## C<sub>7</sub>H<sub>2</sub>BrF<sub>4</sub>NO (P-1, No. 2)
ML-r2SCAN results
electronic permittivity by r2SCAN: 2.80

## double perovskite barium indium tantalate
ML-HSE06 results
electronic permittivity: 4.11

## Na4V4Zn2Te7O7 (P42/m)
ML-HSE06 results
electronic permittivity: 6.21

## strontium titanium oxide (SrTiO<sub>3</sub>) (Pm-3m, No. 221)
ML-HSE06 results
electronic permittivity: 5.14

## K2TaBe2F11 (R3m)
ML-HSE06 results
electronic permittivity: 1.88

## Mg<sub>10</sub>VO<sub>12</sub> (C2, No. 5)
ML-HSE06 results
electronic permittivity: 3.25

## Rb3Mg2Br7 (I4/mmm)
ML-r2SCAN and r2SCAN+rVV10 results
electronic permittivity: 2.90

## ordered Sn<sub>0.5</sub>Ge<sub>0.5</sub>Se (R3m, No. 160)
ML-HSE06 results
electronic permittivity: 13.6

## Y<sub>2</sub>SbO<sub>5</sub> (P2<sub>1</sub>/c, No. 14)
ML-HSE06 results
electronic permittivity: 4.21

## La<sub>2</sub>MgWO<sub>6</sub> (P2<sub>1</sub>/c, No. 14)
ML-PBEsol+U results
electronic permittivity: 5.20

## Sn<sub>2</sub>(BF<sub>4</sub>)F<sub>3</sub> (P2<sub>1</sub>/c, No. 14)
ML-r2SCAN results
electronic permittivity by r2SCAN: 2.68

## Ga3AlTeSe3 (Cm)
ML-r2SCAN results
electronic permittivity: 7.09